Values estimated by a neural network for known or invented materials (not calculations):

According to ML-r²SCAN, quasi-harmonic to first order, MgScAlN (Cmcm) has a mean linear thermal expansion at 300 K by r2SCAN of 11.9 10⁻⁶/K. At the ML-DFT-r2SCAN level, S as a dilute alloying solute in gallium (Fm-3m) shows a heat of solution from its element of 0.56 eV. At the ML-DFT-r2SCAN level, amorphous strontium silicon titanium oxynitride (Si/(Sr+Si+Ti) = 0.36, Ti/(Sr+Si+Ti) = 0.09, N/(N+O) = 0.27) (remark: a learned potential made the glass) shows a formation energy of -2.65 eV/atom. At the ML-DFT-HSE06 level, amorphous Si65Y30Sr5 oxynitride with 23% N (remark: a learned potential made the glass) shows an estimated gap with tail states of 4.66 eV. According to ML-DFT-r2SCAN, Gd2Y3Ta10Al15 (P6/mmm) has a resistivity at 300 K of 47 μΩ cm. At the ML model of the study of adsorption in HSE06+D4 (starting from r²SCAN+rVV10's structures) level, Fe2NbIn(001) surface (P4/mmm) shows an adsorption energy of CO by HSE06+D4 of -2.00 eV. According to ML-r²SCAN with HSE06 band edges, a substitutional gadolinium impurity at the magnesium site in MgAl2SiN4 (I-42m) (in the growth environment that most promotes this defect) (remark: further charges may be stable) has a formation energy with Fermi level in mid gap of 0.61 eV. At the ML-r²SCAN+rVV10 level, Pb2CdS3 (P3m1) shows a bulk modulus of 64 GPa. According to ML-DFT-r2SCAN, CuPdTe3 (P4/nmm) has a bulk modulus of 62 GPa. According to ML-DFT-r2SCAN, KGaSi(001) surface (P4/nmm) has a work function of 1.58 eV. According to an ML model of a learned potential, a-Si0.76Ta0.21La0.03O2.09 has a density of 3.33 g/cm³. At the ML-DFT-r2SCAN level, ScTa3O6 (R3m) shows a mean lattice thermal conductivity with one isotope of each element at 300 K by the Boltzmann equation in r2SCAN of 26.4 W/(m K). According to ML-HSE06 + SOC, the gallium antimonide–Zn0.625Hg0.375Te heterointerface, coherently strained to (001)-oriented GaAs (remark: this method failed a lab check) has a hole barrier from the first layer into the second of 0.45 eV. At the ML-HSE06 + SOC level, the In0.4375Al0.5Ga0.0625As–AlP0.375As0.625 heterointerface, coherently strained to (110)-oriented GaAs (remark: this method failed a lab check) shows a hole barrier from the first layer into the second of 0.62 eV. At the ML-DFT-r2SCAN level, Au as a dilute alloying solute in hafnium (P6_3/mmc) shows a heat of solution from its element of -0.46 eV. According to ML-DFT-r2SCAN, crystalline IrTa on top of a-Al2O3 (remark: a learned potential made the glass) has a unrelaxed work of separation of 3.35 J/m².